GeTiCu$_{10}$ (Pmmm) was studied in ML-r²SCAN, where its σ$_{abs}$/V for a small spherical nanoparticle in water at λ = 400–700 nm equals 17 μm²/μm³.
the junction between Hg$_{0.3125}$Zn$_{0.6875}$S$_{0.1875}$Se$_{0.8125}$ and Al$_{0.125}$Ga$_{0.875}$As$_{0.9375}$P$_{0.0625}$, (001) orientation, at the in-plane lattice constant of InAs was studied in ML-HSE06 with spin–orbit coupling, where its predicted E$_{g}$(second layer) equals 0.42 eV.